Machine-learning estimates, not calculations

formula	functional	remark	work of separation [J/m2]
F-43m GaAs(111)B on F-43m GaP(111)B	surrogate r²SCAN+rVV10	-	1.52
Cmcm ZrSi(001)/I4/mmm CsAuCl3(112) stack	surrogate r²SCAN+rVV10	this method failed a lab check: work of separation	2.1